Provenance: each value below was estimated by a machine-learned model emulating the named method, and none was calculated or measured. Some random noise has been added.

The ML-estimated HSE06 value of the capture energy (drop in energy on adding one neutral interstitial to the neutral cluster) for one H atom in an interstitial position bound to a cluster of four Sb substituted next to a vacancy in silicon is about 1.03 eV.
The predicted binding energy (energy released when two neutral defects form a neutral pair) for interstitial Ta paired with the S interstitial at nearest-neighbour distance in Si (Fd-3m), using ML-estimated HSE06, is 0.6 eV.
Question: For the Na interstitial held at the vacancy-dopant cluster SbV in Si (Fd-3m) (remark: all defects neutral), what is the binding energy of the added interstitial in ML-estimated HSE06? Answer: about 2.1 eV.
Estimated defect-defect binding energy for interstitial Sc directly beside Sb at a site normally held by Si in Si (remark: all defects neutral) (ML-estimated HSE06): 0.4 eV.
When the N interstitial paired with a single Al atom replacing Si at nearest-neighbour distance in silicon (remark: all defects neutral) is treated with ML-estimated HSE06, the pairwise binding energy is 1.3 eV.
Our ML-estimated HSE06 estimate of the interstitial trapping energy for silicon containing vanadium at an interstitial site attached to a vacancy decorated with three S on adjacent substitutional sites (remark: all defects neutral) is 1.27 eV.
